Neural-network predictions for known or invented materials (not calculations):

When the point defect F_O in monoclinic strontium molybdate (SrMoO₄) (P2₁/c, No. 14) is calculated with ML-r²SCAN with HSE06 band edges (remark: further charges may be stable), the (−/0) charge transition level above the VBM is 5.29 eV. We ran ML-DD-RSH-CAM on the point defect V_Ta in cubic TaMnRuSn (F4̄3m, No. 216) (remark: further charges may be stable) and found that its (−/0) charge transition level above the VBM is 0.29 eV. When the point defect Fe_Zn in cubic Be₃ZnTe₄ (P4̄3m, No. 215) is calculated with ML-DD-RSH-CAM (remark: further charges may be stable), the (−/0) charge transition level above the VBM is 2.04 eV. We ran ML-r²SCAN with HSE06 band edges on the point defect C_N in orthorhombic CdGaON (Pca2₁, No. 29) (remark: further charges may be stable) and found that its (−/0) charge transition level above the VBM is 1.29 eV. We ran ML-DD-RSH-CAM on the point defect Li_Sr in orthorhombic distrontium silicide (Sr₂Si) (Pnma, No. 62) (remark: further charges may be stable) and found that its (−/0) charge transition level above the VBM is 0.00 eV. We ran ML-hybrid DFT (HSE06) on N on O's site in SrB2O4 (Pbcn) (remark: further charges may be stable) and found that its (−/0) charge transition level above the VBM is 3.00 eV. When the point defect Cu_Ga in orthorhombic BaNdGaO₄ (P2₁2₁2₁, No. 19) is calculated with ML-r²SCAN with HSE06 band edges (remark: further charges may be stable; 4f levels left out), the (−/0) charge transition level above the VBM is 2.50 eV. We ran ML-r²SCAN with HSE06 band edges on the point defect Rb_Au in monoclinic RbAuO₂ (P2₁/c, No. 14) (remark: further charges may be stable) and found that its (−/0) charge transition level above the VBM is 1.32 eV. We ran ML-hybrid DFT (HSE06) on the point defect Mg_In in cubic In₃GaAs₄ (P4̄3m, No. 215) (remark: further charges may be stable) and found that its (−/0) charge transition level above the VBM is 0.02 eV. When the point defect Li_Hg in orthorhombic Mg₃HgS₄ (Pmn2₁, No. 31) is calculated with ML-r²SCAN with HSE06 band edges (remark: further charges may be stable), the (−/0) charge transition level above the VBM is 0.89 eV. We ran ML-r²SCAN with HSE06 band edges on the point defect V_Rb in triclinic Rb₅TaO₅ (P1̄, No. 2) (remark: further charges may be stable) and found that its (−/0) charge transition level above the VBM is 1.29 eV. We ran ML-hybrid DFT (HSE06) on the point defect N_O in cubic Ca₃Zn₃Te₂O₁₂ (Ia3̄d, No. 230) (remark: further charges may be stable) and found that its (−/0) charge transition level above the VBM is 2.61 eV. We ran ML-hybrid DFT (HSE06) on the point defect Fᵢ in tetragonal potassium tetrafluoroaurate (KAuF₄) (I4/mcm, No. 140) (remark: further charges may be stable) and found that its (−/0) charge transition level above the VBM is 2.10 eV. We ran ML-r²SCAN+rVV10 with HSE06 band edges on Al on Ge's site in Ag2CdGeTe3Se (Cm) (remark: further charges may be stable) and found that its (−/0) charge transition level above the VBM is 0.03 eV. When Mg on Ga's site in Sr5Ga6O14 (P21/c) is calculated with ML-r²SCAN with HSE06 band edges (remark: further charges may be stable), the (−/0) charge transition level above the VBM is 1.36 eV. We ran ML-r²SCAN+rVV10 with HSE06 band edges on the point defect Ca_Se in monoclinic K₂CaZrSe₄ (P2/m, No. 10) (remark: further charges may be stable) and found that its (−/0) charge transition level above the VBM is 1.77 eV.